Machine-learning estimates, not calculations

ML-predicted r²SCAN+rVV10 predicts that F-43m AlAs (110) covered by Cmcm HfGe2 (021) (remark: this method failed a lab check: work of separation) has a W_sep of 0.91 J m-2.
ML-predicted r²SCAN+rVV10 predicts that Pnma CaSnO3 (010) covered by P63/mmc Ti (10-10) (remark: this method failed a lab check: work of separation) has a W_sep of 4.51 J m-2.
ML-predicted r²SCAN+rVV10 predicts that Pnma LaYO3 (001) covered by P-43n Ag3PO4 (110) has a W_sep of 1.37 J m-2.
ML-predicted r²SCAN+rVV10 gives Pnma SrNbO3(101) on Fm-3m Ag(100) a W_sep of 1.38 J m-2.
ML-predicted r²SCAN+rVV10 gives I4/mmm NbGa3 (001) covered by Pm-3m AuZn (110) a W_sep of 2.65 J m-2.
ML-predicted r²SCAN+rVV10 gives Cmc21 Rb2Se3 (010) covered by I4/mcm Mo2B (211) (remark: this method failed a lab check: work of separation) a W_sep of 1.65 J m-2.
ML-predicted r²SCAN+rVV10 predicts that La(001) on NbC(001) (rock salt structure) (remark: this method has passed no lab check, and failed one on pairs that react) has a W_sep of 2.22 J m-2.
ML-predicted r²SCAN+rVV10 predicts that the interface between V (110) and N-ended tungsten carbide-type TaN (0001) (remark: this method has passed no lab check, and failed one on pairs that react) has a W_sep of 7.01 J m-2.
ML-predicted r²SCAN+rVV10 predicts that I41/amd Zr9S2(001) on Fm-3m NaF(100) (remark: this method failed a lab check: work of separation) has a W_sep of 0.75 J m-2.
ML-predicted r²SCAN+rVV10 predicts that Fm-3m Pd (100) covered by P21/m NbSe3 (001) has a W_sep of 1.95 J m-2.
ML-predicted r²SCAN+rVV10 gives Amm2 BaTiO3 (100) covered by R-3m NaErS2 (0001) a W_sep of 0.85 J m-2.
ML-predicted r²SCAN+rVV10 gives Pnma Cs2S (100) covered by Pnma IrSi (011) (remark: this method failed a lab check: work of separation) a W_sep of 0.89 J m-2.